Machine-learning estimates for known or invented materials (not simulated directly)

| Formula | Functional | Remark | Electron barrier [eV] |
|---|---|---|---|
| P63/mmc Pt2B(0001) on F-43m AlSb(111)A, fit 2 | ML-r²SCAN+rVV10 with HSE06 band edges | this method failed a lab check | 1.0 |
| PdCoO2(01-15) [R-3m] on top of TlBiS2(0001) [R-3m] | ML-r²SCAN+rVV10 with HSE06 band edges | this method failed a lab check | -0.4 |
| YSi2(103) [I4_1/amd] on top of MgO2H2(0001) [P-3m1] | ML-r²SCAN+rVV10 with HSE06 band edges | this method failed a lab check | 4.0 |
| TaN(10-10) [P-62m] on top of TiPtGe(110) [F-43m], coincidence cell 2 | ML-r²SCAN+rVV10 with HSE06 band edges | this method failed a lab check | 0.9 |
| ZrH2(112) [I4/mmm] on top of CdP2(100) [Pna2_1] | ML-r²SCAN+rVV10 with HSE06 band edges | this method failed a lab check | 0.8 |
| SrPd2(110) [Fd-3m] on top of PbS(111) [Fm-3m] | ML-r²SCAN+rVV10 with HSE06 band edges | this method failed a lab check | -0.2 |
| Tc(10-10) [P6_3/mmc] on top of Na2Te(110) [Fm-3m], coincidence cell 2 | ML-r²SCAN+rVV10 with HSE06 band edges | this method failed a lab check | 0.4 |
| WSi2(001) [I4/mmm] on top of CdCN2(01-12) [R-3m] | ML-r²SCAN+rVV10 with HSE06 band edges | this method failed a lab check | 1.5 |
| P42/mnm RuO2(110) on I4/mcm BaTe2(101) | ML-r²SCAN+rVV10 with HSE06 band edges | this method failed a lab check | 1.1 |
| Pnma PdSi(011) on I4/mmm Ba2ZrS4(001) | ML-r²SCAN+rVV10 with HSE06 band edges | this method failed a lab check | -0.6 |
| YSi2(001) [I4_1/amd] on top of SnF4(001) [I4/mmm] | ML-r²SCAN+rVV10 with HSE06 band edges | this method failed a lab check | 0.0 |
| PrMg(110) [Pm-3m] on top of Ag2ZnSnS4(001) [I-42m] | ML-r²SCAN+rVV10 with HSE06 band edges | this method failed a lab check; 4f levels left out | 0.3 |
| Al(110) [Fm-3m] on top of Bi12GeO20(110) [I23] | ML-r²SCAN+rVV10 with HSE06 band edges | this method failed a lab check | 0.7 |
| CuS2(110) [Pa-3] on top of ZnSe(110) [F-43m] | ML-r²SCAN+rVV10 with HSE06 band edges | this method failed a lab check | 1.4 |
| Ni3S2(01-12) [R32] on top of SrZn2As2(0001) [P-3m1] | ML-r²SCAN+rVV10 with HSE06 band edges | this method failed a lab check | 0.8 |
| Ag(111) [Fm-3m] on top of Gd2Ti2O7(110) [Fd-3m] | ML-r²SCAN+rVV10 with HSE06 band edges | this method failed a lab check; 4f levels left out | 1.1 |